Estimates, from a fitted model

Table. ML-estimated melting point [K].
Li2NaSb, 1099
CoCd, 1155
HfZr3RuC5, 2870
TiISb, 1147
ZnTl3I5, 615
WK2Br6, 806
PdCl4, 386
Tl2SnRb2Se6, 797